Approximate values from a learned model (not calculations):

Within ML-r2SCAN, GeTa3S6 in P6322 is found to have a shear modulus μ of 53 GPa.

As9P3Pd6W2S36O12 in P-1 was studied in ML-r2SCAN, where its hole effective mass mp* equals 6 m0.

the monoclinic Nb2Se3 (10-1)/monoclinic HfSe3 (001) interface was studied in ML-r2SCAN+rVV10 with HSE06 band edges (remark: this method failed a lab check), where its n-type SBH equals 0.3 eV.

Ti5Ru6Ga in Cmcm was studied in ML-r2SCAN, where its estimated band gap Eg equals 0.0 eV.

Within ML-r2SCAN with HSE06's shift, a-SiO2–Al2O3–SrO (58.9 mol% SiO2, 22.7 mol% Al2O3, 18.4 mol% SrO) (remark: a learned potential made the glass; this method failed a lab check) is found to have an estimated Tauc optical gap of 6.4 eV.

Lu and Mo on each other's sites in Lu6MoO12 in R-3 (charge: 0) was studied in ML-r2SCAN, where its swap energy ΔE_swap for two nearby atoms equals 1.5 eV.

PdIrRh4 in P2 was studied in ML-r2SCAN, where its estimated band gap Eg equals 0.0 eV.

Within ML-r2SCAN, a-Te34Se34Ge32 (remark: a learned potential made the glass) is found to have an ε(0) of 16.